Rough figures, taken from calculations and perturbed at random

Crystal, Space group, Case, Theory, Result
monoclinic HfO2, P21/c, Ti on Hf's site next to interstitial H, approximate HSE06, +1/0 level below the conduction band minimum 2.24 eV
4H-SiC, P63mc, Sc_Si substitution, approximate HSE06, 0/-1 thermodynamic level below the CBM 2.69 eV
alpha-Al2O3, R-3c, lanthanum at an aluminum site beside a La_Al substitution, approximate HSE06, depth of the +1/0 level below the CBM 6.86 eV
h-BN, P63/mmc, C-on-B substitution in the first coordination shell of O at a site normally held by N, approximate HSE06, energy of the 0/-1 transition below the conduction band bottom 0.4 eV
wurtzite GaN, -, complex of a single Sc atom replacing Ga and one Cd atom in place of a host Ga atom at nearest-neighbour separation, approximate HSE06, CBM-referenced depth of ε(0/-1) 2.98 eV